# Output of a DFT surrogate for materials that may not exist (not first-principles results)

crystal, space group, case, functional, remark, result
InSb7Se12, C2/m, Hg on Sb's site, "an ML model of the study of a defect (r2SCAN+rVV10, against HSE06's band edges)", further charges may be stable, "defect's formation energy in mid-gap, under the growth that favours it 0.11 eV"
film of tetragonal NbAs(001) on monoclinic TaON(100), -, -, ML-r2SCAN+rVV10, this method failed a lab check, work of separation 3.02 J/m²
"hexagonal TaB2(10-12) on top of orthorhombic GeSe(100), coincidence cell 3", -, -, ML-r2SCAN+rVV10 with HSE06 band edges, this method failed a lab check, electron barrier 0.35 eV
NiAl(110) on a MoN(10−10) (δ-MoN structure) substrate, -, -, ML-r2SCAN+rVV10, this method failed a lab check, work of separation 2.35 J/m²
"Ca0.5Pb0.5SnO3/KTaO3 heterojunction, strained to SrTiO3 (001)", -, -, an ML model of a dielectric-dependent hybrid with spin–orbit coupling, this method failed a lab check, electron barrier from the first layer into the second -0.67 eV
RuBi2Ba3O9, "P-1, No. 2", -, ML-DD-r2SCANH with spin-orbit coupling, -, predicted band gap 0.99 eV
non-crystalline Al0.54Si0.46O1.133N0.398, -, -, ML-r2SCAN+rVV10, a learned potential made the glass, formation energy -2.53 eV/atom
rhombohedral IrF3(10-14)/tetragonal CuGaS2(101) heterojunction, -, -, ML-r2SCAN+rVV10 with HSE06 band edges, -, valence offset (film less substrate) -0.13 eV
ZrMgSi, P4/nmm, (113) surface, an ML model of the study of adsorption in HSE06+D4 (starting from r2SCAN's structures), -, adsorption energy of H by HSE06+D4 -0.96 eV
ordered Nb3Al1.5In1.5FePd2, "Pm, No. 6", -, ML-r2SCAN, -, plasma frequency 1.76 eV
PdZnSr2O5, "Cmc2_1, No. 36", N-on-O substitution, ML-r2SCAN with HSE06 band edges, further charges may be stable, transition level above valence band (0/-1) 1.78 eV
Hg0.5Mg0.5S/Hg0.375Zn0.625S on In0.32Ga0.68As(110), -, -, ML-HSE06 with spin–orbit coupling, this method failed a lab check, hole barrier from the first layer into the second -0.36 eV
Pnma YAlO3(001) on Pnma SrTa2O6(100), -, -, ML-r2SCAN+rVV10, this method failed a lab check, work of separation 2.91 J/m²
MgGa2Se4 bilayer, -, -, ML-r2SCAN+rVV10, this method failed a lab check, work of separation 0.246 J/m²
CsRbGdLuO4, Pmma, "Zr on Lu's site, in the growth that favours it most", ML-r2SCAN with HSE06 band edges, further charges may be stable, formation energy with Fermi level in mid gap -0.60 eV
Sc7Sb, "Fm-3m, No. 225", -, ML-r2SCAN, -, bulk modulus 60 GPa
Ir, "Fm-3m, No. 225", Sr at infinite dilution, ML-r2SCAN, -, heat of solution from its element 3.53 eV
W3Si gate electrode on a-Al2O3, -, -, ML-r2SCAN, a learned potential made the glass, unrelaxed work of separation 1.56 J/m²
non-crystalline As7Se82S11, -, -, ML-r2SCAN with HSE06's shift, a learned potential made the glass; this method failed a lab check, predicted Tauc gap 1.52 eV
NbNi3/c-BN(001) metal-semiconductor junction, -, -, ML-r2SCAN with HSE06 band edges, this method failed a lab check, electron barrier 3.50 eV
Rb2Si2SeS4, "Cc, No. 9", -, ML-r2SCAN, -, mean linear thermal expansion at 300 K 27.8 ppm/K
Zn2GeO3, P-1, -, ML-r2SCAN and HSE06, -, electronic permittivity 4.03
(11-21) Hf4LiAs3 surface, "P-31m, No. 162", -, ML-r2SCAN, -, surface energy 1.23 J/m²
GaAs0.875P0.125/In0.1875Al0.8125As0.3125P0.6875 on GaAs(001), -, -, ML-HSE06 with spin–orbit coupling, this method failed a lab check, electron barrier from the first layer into the second -0.10 eV